Predictions of a model fitted to DFT for known or invented materials (not calculations):

Q: What does ML-r2SCAN with HSE06 band edges give for Si(111) covered by Sc2Pt, with interfacial In (remark: this method failed a lab check)?
A: The n-type Schottky barrier height is 0.30 eV.